At the ML-HSE06 with spin–orbit coupling level, the interface of InP with Mg0.8125Zn0.1875Se, coherently strained to (001)-oriented In0.3125Ga0.6875P (remark: this method failed a lab check) shows a valence band discontinuity ΔEv (positive if higher in InP) of 1.2 eV.

At the ML-DFT (r2SCAN) level, a dilute Cr dopant in elemental tantalum (Ta) [No. 194] shows a heat of solution ΔH_sol from the pure element of 0.4 eV.

According to ML-DFT (r2SCAN), SrLa5P6 [C2/m] has a predicted Eg of 0.0 eV.

At the ML-r2SCAN+D3 level, non-crystalline As0.24Sb0.2I0.56 (remark: a learned potential made the glass) shows a formation energy E_f of -0.2 eV per atom.

At the ML-r2SCAN+rVV10 level, BClH4Na2 [No. 110] (remark: without LO-TO splitting) shows a highest optical phonon frequency at Γ of 2442 1/cm.

According to ML-HSE06 with spin–orbit coupling, the interface of Ge0.53125Si0.46875 with Ge0.5625Si0.4375, coherently strained to (001)-oriented Si0.6875Ge0.3125 (remark: this method failed a lab check) has a valence band discontinuity ΔEv (positive if higher in Si0.46875Ge0.53125) of 0.0 eV.

According to ML-DFT (r2SCAN), Al3Pd9Sc7Zr [No. 25] has a G-modulus of 36 GPa.

At the ML-DFT (r2SCAN) level, a-Zr0.58Mn0.28B0.14 (remark: a learned potential made the glass; the modulus is about 15% above a fully relaxed glass's) shows an elastic modulus of 83 GPa.

At the ML-r2SCAN+rVV10 level, Al(001) deposited on Zr-terminated Zr2SnC(0001) (211 MAX structure) (remark: this method failed a lab check) shows an ideal work of separation of 3.7 J/m².

At the ML-PBEsol with spin–orbit coupling level, Co3NiY2 [No. 166] shows a room-temperature resistivity of 33 micro-ohm cm.

At the ML-DFT (r2SCAN) level, BaF6Mg2 [No. 65] (temperature: 300) shows a lattice contribution to the thermal conductivity at 300 K (directional average, single isotope per element, r2SCAN + BTE) of 3.2 W/(m·K).

According to ML-r2SCAN+rVV10 with HSE06 band edges, ZrC(100)/single-layer PtS2 (remark: this method failed a lab check) has a Schottky barrier Φn of 0.6 eV.

According to ML-DFT (r2SCAN), Ga6MnOs5 [No. 71] has a plasma frequency of 3.9 eV.

At the ML model of a learned potential level, non-crystalline Ge0.25As0.03Se0.72 shows a volumetric mass density of 3.9 g/cm^3.

At the ML-DFT (LDA) level, the FeMnN2 (101) surface [No. 115] shows a surface energy γ of 1.8 J/m².

According to ML-hybrid DFT (HSE06), non-crystalline Si0.63Al0.27La0.1O1.815 (remark: a learned potential made the glass) has a predicted Eg including tail states of 5.7 eV.